Surrogate-model predictions

When N on O's site next to a vacancy of Hf in monoclinic HfO2 (P21/c) is calculated with ML-HSE06 hybrid DFT (remark: shallow levels aren't counted), the triple acceptor level (2-/3-) above E_v is 3.12 eV.